Properties predicted by machine learning (not simulated directly)

Calculations on hexagonal WSe2 (0001) grown on cubic SiC2N4 (111) with ML-r2SCAN+rVV10 yield an interface dipole of -0.7 eV.
Calculations on emplectite BiCuS2 (001) grown on rock-salt MgO (100) with ML-r2SCAN+rVV10 yield an interface dipole of 0.3 eV.
Calculations on cubic KCl (110) grown on tetragonal HgCdTe2 (100) [zincblende (110)] with ML-r2SCAN+rVV10 yield an interface dipole of -1.2 eV.
Calculations on rhombohedral RbTmS2 (0001) grown on α-CdP2 (100) with ML-r2SCAN+rVV10 yield an interface dipole of -2.4 eV.
With ML-r2SCAN+rVV10, we obtain for tetragonal PrOI (001) grown on orthorhombic Cs2S3 (010) an interface dipole of 0.6 eV.
With ML-r2SCAN+rVV10, we obtain for tetragonal NbP (101) grown on orthorhombic Ba2PdF6 (100) an interface dipole of -0.1 eV.
With ML-r2SCAN+rVV10, we obtain for rhombohedral Ba3W2O9 (11-20) grown on orthorhombic Rh2O3 (010) an interface dipole of -2.7 eV.
Calculations on chalcopyrite AgInTe2 (001) grown on hexagonal GaS (0001) with ML-r2SCAN+rVV10 yield an interface dipole of 0.0 eV.